# Surrogate-model predictions (not calculations)

Ge/Al0.5625Ga0.4375As0.9375Sb0.0625, pseudomorphic on GaAs(110) by ML-HSE06 + spin-orbit coupling (remark: this method failed a lab check) → barrier height for electrons going from Ge to Al0.5625Ga0.4375As0.9375Sb0.0625 0.2 eV